Crystal	Symmetry	System	Functional	Remark	Result
Rb6HBr3Cl2	C2/c, #15	-	ML-r2SCAN+rVV10	-	hole mass 20.0 m_0
Au (111) contact to monolayer ZrS3	-	-	ML-r2SCAN+rVV10 with HSE06 band edges	this method failed a lab check	n-type SBH 0.16 eV
amorphous K55Zn24Sc21	-	-	ML-r²SCAN	a learned potential made the glass	dens. 2.80 g/cm³
TaErSr2O6	Fm-3m, #225	-	ML-HSE	-	ε_inf 3.83
SrAl4O7 (110)/MoSe2 (0001)	-	-	ML-r2SCAN+rVV10	this method failed a lab check	work of separation (WoS) 0.40 J m⁻²
Al6Sr13Si8O	I4/m, #87	-	ML-r²SCAN	-	modulus of rigidity (G) 31.6 GPa
monolayer phosphorene on Td-MoTe2	-	-	ML-r2SCAN+rVV10 with HSE06 band edges	this method failed a lab check	n-type SBH 0.93 eV
melt-quenched amorphous Fe54W33Al13 (at.%)	-	-	ML-r²SCAN	a learned potential made the glass	dens. 11.63 g/cm³
BiSc2Se	R-3m, #166	-	ML-r²SCAN	-	electron-phonon resistivity at 300 K 41.9 μΩ·cm
Hf6CeN9	R-3, #148	-	ML-r²SCAN	-	estimated band gap 0.00 eV
junction between In0.4375Al0.1875Ga0.375As0.625P0.375 and Al0.3125Ga0.6875As (substrate: In0.3125Ga0.6875As(001))	-	-	ML-HSE06 with spin–orbit coupling	this method failed a lab check	conduction band offset E_c(Al0.3125Ga0.6875As) − E_c(In0.4375Al0.1875Ga0.375As0.625P0.375) 0.15 eV
WZrNiN4	P4122, #91	(210) slab	ML-r²SCAN	-	γ_surf 1.53 J m⁻²
Zr5Sc3N8	R-3m, #166	-	ML-r²SCAN	without LO-TO splitting	maximum zone-center phonon frequency (no LO-TO splitting) 584 cm⁻¹
glassy HfO2–TiO2 (66 mol% HfO2, 34 mol% TiO2)	-	-	ML-r2SCAN+rVV10	a learned potential made the glass	Young's modulus of elasticity 142 GPa
glassy Si0.57Zr0.27Sr0.16O1.02N0.55	-	-	ML-r2SCAN+rVV10	a learned potential made the glass	energy of formation -2.52 eV/atom
ZnCaTe2	P-4m2, #115	Zn diffusion via vacancies, ion charge: 2, path: the easiest	ML-HSE06 on a learned potential's paths	-	migration energy 0.64 eV
solid solution of bromine in copper at a temperature of 650 K	-	-	ML-r²SCAN	-	Gibbs energy of GB segregation -1.13 eV
Al	Pm-3n, #223	cobalt dissolved at low concentration	ML-r²SCAN	-	E_sol relative to the pure solute element -0.92 eV
Cr4IrPb2SeO16	Cmmm	-	ML-HSE	-	ΔH_f -1.34 eV/atom
C6H24N4O8	P-1	-	ML-r2SCAN+rVV10	-	ΔH_f -0.59 eV/atom
Pt3Tl–a-Al2O3 interface, with 7 O/nm² at the interface	-	-	ML-r²SCAN	a learned potential made the glass	unrelaxed work of adhesion 1.89 J m⁻²
ZnRuCuSc	Pmmm, #47	-	ML-r²SCAN	-	ΔH_f -0.33 eV/atom
TaScLaNaO6	Pc, #7	-	ML-HSE	-	ε_inf 4.17
CoGa2Y2	P4/mbm, #127	(201) slab	ML-r2SCAN+rVV10	-	γ_surf 1.44 J m⁻²
junction between In0.25Al0.75As0.3125P0.6875 and In0.3125Al0.375Ga0.3125As (substrate: InP(001))	-	-	ML-HSE06 with spin–orbit coupling	this method failed a lab check	valence band offset E_v(In0.25Al0.75As0.3125P0.6875) − E_v(In0.3125Al0.375Ga0.3125As) -0.33 eV
glassy Mg41Ge45Te14 (at.%)	-	-	ML-r2SCAN+rVV10	a learned potential made the glass	Young's modulus of elasticity 59 GPa
NiSi (001) deposited on Ge2As2Te5 (0001)	-	-	ML-r2SCAN+rVV10 with HSE06 band edges	this method failed a lab check	n-type SBH 0.00 eV
Dy4RbCs3S8	P-1, #2	-	ML-r2SCAN and PBEsol+U	-	static k value 12.8
Sn6GaZn4Ta	P3m1, #156	-	ML-r²SCAN	-	incompressibility 67 GPa
Hf5ZrC6	C2/m, #12	-	ML-HSE	-	estimated band gap 0.00 eV
PtIrBa3	R-3m, #166	(01-12) slab	ML-r²SCAN	-	r2SCAN-calculated oxygen adsorption energy ΔE_O -1.60 eV
junction between Zn0.5Cd0.5S0.375Se0.625 and CdS (substrate: InAs(001))	-	-	ML-HSE06 with spin–orbit coupling	this method failed a lab check	conduction band offset E_c(CdS) − E_c(Zn0.5Cd0.5S0.375Se0.625) -0.17 eV